NbCoSe5 in bilayer form; ML-r2SCAN+rVV10 (remark: this method failed a lab check); interfacial work of separation 0.38 J m-2
Li2GeTe2Se [Cmc21]; ML-r2SCAN; predicted bandgap 1.3 eV